* Ca2ScTa2TiCo2N10 in Pmn2_1, No. 31: ML-DFT (r2SCAN) max. atomic moment 1.25 μ_B
* amorphous Sr oxide: ML-r2SCAN with HSE06's shift (remark: a learned potential made the glass; this method failed a lab check) index of refraction at 633 nm 1.885